At the ML-r2SCAN+rVV10 with HSE06 band edges level, Pm-3m ScAl3(110) on R-3m GeSb2Te4(0001) (remark: this method failed a lab check) shows an E_c − E_F at the interface of -0.10 eV.
At the ML-r2SCAN+rVV10 with HSE06 band edges level, a C2/m cobalt monogermanide (001) contact on P63/mmc scandium oxysulfide (0001) (remark: this method failed a lab check) shows an E_c − E_F at the interface of 1.17 eV.
According to ML-r2SCAN+rVV10 with HSE06 band edges, a Fm-3m holmium monotelluride (100) contact on I4/mcm cesium azide (112) (remark: this method failed a lab check; 4f levels left out) has an E_c − E_F at the interface of 0.92 eV.
At the ML-r2SCAN+rVV10 with HSE06 band edges level, a Fm-3m rhodium(111) contact on P63/mmc SrCuAs(11-20) (remark: this method failed a lab check) shows an E_c − E_F at the interface of 0.44 eV.
According to ML-r2SCAN+rVV10 with HSE06 band edges, a P-3m1 Co2AlSi2(11-20) contact on Fm-3m rubidium hydride (100) (remark: this method failed a lab check) has an E_c − E_F at the interface of 1.92 eV.
At the ML-r2SCAN+rVV10 with HSE06 band edges level, a Fm-3m tantalum nitride (100) contact on P-3m1 magnesium antimonide (10-11) (remark: this method failed a lab check) shows an E_c − E_F at the interface of -0.03 eV.
According to ML-r2SCAN+rVV10 with HSE06 band edges, a Pm-3m TbZn(110) contact on Fm-3m magnesium germanide (111) (remark: this method failed a lab check; 4f levels left out) has an E_c − E_F at the interface of -0.04 eV.
According to ML-r2SCAN+rVV10 with HSE06 band edges, Fm-3m Pd(100) on F-43m AlP(110) (remark: this method failed a lab check) has an E_c − E_F at the interface of 0.88 eV.
According to ML-r2SCAN+rVV10 with HSE06 band edges, a Pm-3m YZn(100) contact on Cmc21 Bi2GeO5(110) (remark: this method failed a lab check) has an E_c − E_F at the interface of 0.28 eV.
At the ML-r2SCAN+rVV10 with HSE06 band edges level, Cmcm CaTi2O4(021) on Pmc21 AlInN2(010) [wurtzite (10-10)] (remark: this method failed a lab check) shows an E_c − E_F at the interface of 0.33 eV.
At the ML-r2SCAN+rVV10 with HSE06 band edges level, a Fm-3m scandium monoselenide (100) contact on P63/mmc indium monoselenide (0001) (remark: this method failed a lab check) shows an E_c − E_F at the interface of -0.16 eV.
At the ML-r2SCAN+rVV10 with HSE06 band edges level, a Fm-3m lanthanum dihydride (111) contact on F-43m SiGe(110) (remark: this method failed a lab check) shows an E_c − E_F at the interface of 0.77 eV.
According to ML-r2SCAN+rVV10 with HSE06 band edges, a Fm-3m gold(110) contact on P2/c Lu2WO6(001) (remark: this method failed a lab check) has an E_c − E_F at the interface of 1.41 eV.
According to ML-r2SCAN+rVV10 with HSE06 band edges, a P6/mmm yttrium diboride (11-20) contact on Fdd2 silver(III) oxide (010) (remark: this method failed a lab check) has an E_c − E_F at the interface of 0.21 eV.
According to ML-r2SCAN+rVV10 with HSE06 band edges, an Im-3m lithium(110) contact on P3121 germanium dioxide (10-10) (remark: this method failed a lab check) has an E_c − E_F at the interface of 0.33 eV.
At the ML-r2SCAN+rVV10 with HSE06 band edges level, an Im-3m iron(110) contact on Fddd silver selenate (011) (remark: this method failed a lab check) shows an E_c − E_F at the interface of 0.14 eV.
According to ML-r2SCAN+rVV10 with HSE06 band edges, a Fm-3m aluminum(100) contact on Pbcm thallium fluoride (100) (remark: this method failed a lab check) has an E_c − E_F at the interface of 1.41 eV.
At the ML-r2SCAN+rVV10 with HSE06 band edges level, a Fm-3m titanium nitride (100) contact on Pnma calcium titanate (010) (remark: this method failed a lab check) shows an E_c − E_F at the interface of 0.15 eV.
At the ML-r2SCAN+rVV10 with HSE06 band edges level, a Fm-3m vanadium dihydride (110) contact on R-3m gallium germanium telluride (0001) (remark: this method failed a lab check) shows an E_c − E_F at the interface of 0.24 eV.
According to ML-r2SCAN+rVV10 with HSE06 band edges, a P63/mmc titanium(10-11) contact on I41/amd BaCu2O2(001), coincidence cell 2 (remark: this method failed a lab check) has an E_c − E_F at the interface of 0.33 eV.
At the ML-r2SCAN+rVV10 with HSE06 band edges level, a Fm-3m vanadium nitride (100) contact on I4122 cadmium diarsenide (110) (remark: this method failed a lab check) shows an E_c − E_F at the interface of 0.23 eV.
At the ML-r2SCAN+rVV10 with HSE06 band edges level, a P63/mmc PtSb(10-10) contact on P4/mbm potassium tetrafluoroaluminate (102) (remark: this method failed a lab check) shows an E_c − E_F at the interface of 3.87 eV.
At the ML-r2SCAN+rVV10 with HSE06 band edges level, a Fm-3m nickel(110) contact on P-4m2 AlInAs2(100) [zincblende (110)] (remark: this method failed a lab check) shows an E_c − E_F at the interface of 0.63 eV.
At the ML-r2SCAN+rVV10 with HSE06 band edges level, Fm-3m Ni(100) on Fm-3m Na2S(110), fit 3 (remark: this method failed a lab check) shows an E_c − E_F at the interface of 0.40 eV.